Machine-learning estimates, not calculations

1. R-3m LiPb(11-20) on R-3m Bi2Te3(0001): ML-predicted r²SCAN+rVV10 (remark: this method failed a lab check: work of separation) work of interfacial separation 0.48 J m-2
2. trigonal SiTe2(01-11) deposited on hexagonal ZrB2(10-11): ML-predicted r²SCAN+rVV10 work of interfacial separation 1.9 J m-2
3. hexagonal MoC(11-20) deposited on cubic TmAu(111): ML-predicted r²SCAN+rVV10 work of interfacial separation 3.15 J m-2
4. cubic TaN(100) deposited on cubic SnTe(110): ML-predicted r²SCAN+rVV10 (remark: this method failed a lab check: work of separation) work of interfacial separation 1.12 J m-2
5. fcc Ag(110) deposited on SiO2(100) [P41212]: ML-predicted r²SCAN+rVV10 (remark: this method failed a lab check: work of separation) work of interfacial separation 1.61 J m-2
6. cubic CoAl(100) deposited on orthorhombic FeAl6(001): ML-predicted r²SCAN+rVV10 work of interfacial separation 5.8 J m-2
7. hexagonal Re(10-11) deposited on tetragonal Y2BiO2(103): ML-predicted r²SCAN+rVV10 work of interfacial separation 2.21 J m-2
8. tetragonal Ta4N5(100) deposited on trigonal SrMg2As2(10-11): ML-predicted r²SCAN+rVV10 (remark: this method failed a lab check: work of separation) work of interfacial separation 1.3 J m-2